Task: estimate the ML-r2SCAN result for LiRbZrO3 in P3m1, No. 156.
Answer: mean electron mass 1.2 electron masses

Q: What does ML-r²SCAN+U give for MgNi2Mn3O8 in Imm2?
A: The mean electron mass is 1.1 electron masses.

Q: What does ML-r²SCAN+rVV10 give for C7H8ClN3O4 in Cc, No. 9?
A: The mean electron mass is 8 electron masses.

Q: What does ML-r²SCAN+U give for Ba2W3O10 in C2/m, No. 12?
A: The mean electron mass is 2.2 electron masses.

Task: estimate the ML-r2SCAN result for RbBiP4O12 in P-1, No. 2.
Answer: mean electron mass 2.7 electron masses

Q: What does ML-r²SCAN+rVV10, without spin-orbit coupling, over all directions give for NaTiO(AsO4) in P21/c?
A: The mean electron mass is 2.5 electron masses.

Q: What does ML-r²SCAN+U give for Zn2Ga2Ge4Te2O15 in P2_1, No. 4?
A: The mean electron mass is 1.0 electron masses.

Task: estimate the ML-r²SCAN+U result for LaCo3AgF10 in R3, No. 146.
Answer: mean electron mass 0.8 electron masses

Q: What does ML-HSE06 with spin-orbit coupling where it matters, over all directions give for BaMgTi2O6 in I4mm (carriers: electrons)?
A: The mean electron mass is 1.0 electron masses.

Q: What does ML-r2SCAN give for InWN3 in I4/mcm?
A: The mean electron mass is 0.4 electron masses.

Q: What does ML-r²SCAN+rVV10 give for C18H14BrNO in P2_1, No. 4?
A: The mean electron mass is 6 electron masses.

Task: estimate the ML-r2SCAN result for La2OS2 in Cmc21.
Answer: mean electron mass 0.8 electron masses